Estimates for ideal, clean interfaces

| Compound | Theory | Remark | Work per unit area to separate the interface into two free surfaces [J/m²] |
|---|---|---|---|
| Pm-3m ScAl3(110) on Fm-3m NiO(100) | ML-estimated r2SCAN+rVV10 | this method failed a lab check: work of separation | 1.5 |
| iron palladium (101) [P4/mmm]/PtIn2(110) [Fm-3m] interface | ML-estimated r2SCAN+rVV10 | - | 2.5 |
| yttrium monosilicide (111) [Cmcm]/tin monosulfide (100) [Pnma] interface | ML-estimated r2SCAN+rVV10 | this method failed a lab check: work of separation | 0.8 |
| ScNi2(100) [Fd-3m]/KPrTe2(10-14) [R-3m] interface | ML-estimated r2SCAN+rVV10 | this method failed a lab check: work of separation | 1.6 |